ML estimates for materials that may not exist (not calculations)

The K interstitial in HoPS4 [I41/acd] (at the defect's most favorable μ limit) was studied in ML-r2SCAN+rVV10 with HSE06 band edges (remark: further charges may be stable), where its ΔHf (EF = E_VBM + Eg/2) equals 2.01 eV.